Estimates, from a fitted model

# ML-estimated elastic constant C33 [gigapascals]; ML-estimated formation enthalpy [eV atom⁻¹]; ML-estimated average volume per atom [Å³]
Mn0.294Fe0.686Mg0.01Ca0.01CO3 is 127 -1.65 10.23
ErNd2ClO4 is 141 -3.64 17.01
Rb3NaCr2O8 is 58 -2.07 17.32
Cu2P is 211 -0.13 13.04
Zr2.2Nb0.8B2 is 293 -0.73 14.47
Zn1.7Sn0.3N2 is 269 -0.08 11.67
Gd0.04Tm0.96 is 80 -0.09 30.2
yttrium oxyselenide is 200 -3.57 17.14
zinc dihydride is 49.0 0.04 11.14
Cs3NaCr2O8 is 52 -2.10 19.13
CeRhPb5 is 104 -0.39 26.8
NiHCl3 is 28.6 -0.92 18.82
LaCr2O2C (space group No. 123) is 234 -1.75 12.59
Mo2ReO6 is 490 -1.86 10.85